Y2HgO4 (No. 35), T = 300 K by ML-r2SCAN -> frequency below which heat is carried (90%) 246 cm-1
LiAg2SbSe4 (No. 121), T = 300 K by ML-r2SCAN -> frequency below which heat is carried (90%) 104 cm-1